Estimates for ideal, clean interfaces

orthorhombic BaAg₂ (112) with a rutile IrO₂ (100) overlayer by ML-r2SCAN+rVV10 => ideal work of separation 2.72 J m-2
tetragonal YSi₂ (001) with a cubic TaIr₃ (110) overlayer by ML-r2SCAN+rVV10 => ideal work of separation 5.4 J m-2
rhombohedral NaHF₂ (112̄0) with a tetragonal FePt (001) overlayer by ML-r2SCAN+rVV10 (remark: this method failed a lab check: work of separation) => ideal work of separation 0.57 J m-2
α-B₆O (011̄2) with a chalcopyrite CuBS₂ (101) overlayer by ML-r2SCAN+rVV10 => ideal work of separation 1.82 J m-2
fluorite-type PrH₂ (110) with a B2 HoRh (110) overlayer by ML-r2SCAN+rVV10 => ideal work of separation 1.91 J m-2
orthorhombic NiSi (011) with a fcc Au (110) overlayer by ML-r2SCAN+rVV10 => ideal work of separation 2.49 J m-2
tetragonal SrMoO₄ (101) with a cubic Ca (100) overlayer by ML-r2SCAN+rVV10 (remark: this method failed a lab check: work of separation) => ideal work of separation 0.89 J m-2
Fd-3m MgCu2(111) on P63/mmc V2GaC(0001) by ML-r2SCAN+rVV10 => ideal work of separation 4.28 J m-2
hcp Os (101̄1) with a L12 HfIr₃ (100) overlayer by ML-r2SCAN+rVV10 => ideal work of separation 6.15 J m-2
orthorhombic OsP₂ (101) with a cubic SnF₃ (100) overlayer by ML-r2SCAN+rVV10 => ideal work of separation 0.68 J m-2
Ti-ended 312 MAX-structured Ti₃AlC₂ (0001)/Cu₃Au (111) interface by ML-r2SCAN+rVV10 (remark: this method has passed no lab check, and failed one on pairs that react) => ideal work of separation 4.02 J m-2
orthorhombic Sr₂Si (100) with a rhombohedral RhF₃ (011̄2) overlayer by ML-r2SCAN+rVV10 => ideal work of separation 3.96 J m-2
monoclinic Ga₄GeO₈ (001) with a cubic InP (110) overlayer by ML-r2SCAN+rVV10 => ideal work of separation 0.64 J m-2
WC-type MoP (0001) with a cubic ZrC (100) overlayer by ML-r2SCAN+rVV10 => ideal work of separation 4.03 J m-2
orthorhombic BaZnOS (110) with a rhombohedral CuInO₂ (011̄2) overlayer by ML-r2SCAN+rVV10 => ideal work of separation 1.49 J m-2
P-6m2 TaN(11-20) on Pbam Ti9Se2(010) by ML-r2SCAN+rVV10 => ideal work of separation 3.11 J m-2
Pnma Co2Si(101) on I-42d MgSiAs2(110) by ML-r2SCAN+rVV10 (remark: this method failed a lab check: work of separation) => ideal work of separation 2.58 J m-2
cubic YPt₃ (111) with a trigonal TiTe₂ (0001) overlayer by ML-r2SCAN+rVV10 => ideal work of separation 1.37 J m-2
ferroelectric orthorhombic HfO₂ (210) with an orthorhombic OsP₂ (010) overlayer by ML-r2SCAN+rVV10 => ideal work of separation 1.28 J m-2
cubic LaPt₂ (111) with a C40 NbGe₂ (101̄1) overlayer by ML-r2SCAN+rVV10 => ideal work of separation 2.85 J m-2
half-Heusler NbFeSb (110) with a monoclinic HfS₃ (001) overlayer by ML-r2SCAN+rVV10 => ideal work of separation 1.37 J m-2
tetragonal NiF₂ (110) with a fcc Pt (100) overlayer by ML-r2SCAN+rVV10 (remark: this method failed a lab check: work of separation) => ideal work of separation 0.84 J m-2
hexagonal Co (101̄1) with a cubic LaB₆ (111) overlayer by ML-r2SCAN+rVV10 => ideal work of separation 2.93 J m-2
β-NaFeO2-structured MgSiN₂ (100)/Hf (0001) interface by ML-r2SCAN+rVV10 (remark: this method failed its lab check) => ideal work of separation 2.73 J m-2
Im-3m W(100) on R-3m Pt3Te4(0001) by ML-r2SCAN+rVV10 => ideal work of separation 2.46 J m-2
orthorhombic Nb₃B₄ (001) with a tetragonal FePd (001) overlayer by ML-r2SCAN+rVV10 => ideal work of separation 5.14 J m-2
VSi-ended A15-structured V₃Si (001)/La (001) interface by ML-r2SCAN+rVV10 (remark: this method has passed no lab check, and failed one on pairs that react) => ideal work of separation 2.89 J m-2
rhombohedral KYS₂ (101̄4) with a wurtz-stannite Cu₂ZnSiS₄ (010) overlayer by ML-r2SCAN+rVV10 => ideal work of separation 0.45 J m-2
β-Zr₂N₂S (0001) with an orthorhombic ZrGe₂ (010) overlayer by ML-r2SCAN+rVV10 (remark: this method failed a lab check: work of separation) => ideal work of separation 1.93 J m-2
cubic LuMg (100) with a cubic HfW₂ (100) overlayer by ML-r2SCAN+rVV10 => ideal work of separation 3.85 J m-2
orthorhombic perovskite-structured LaGaO₃ (010)/W (110) interface by ML-r2SCAN+rVV10 (remark: this method failed a lab check: a work of adhesion's change between two substrates) => ideal work of separation 2.88 J m-2
cubic CdS (110) with a bcc Cs (100) overlayer by ML-r2SCAN+rVV10 (remark: this method failed a lab check: work of separation) => ideal work of separation 1.06 J m-2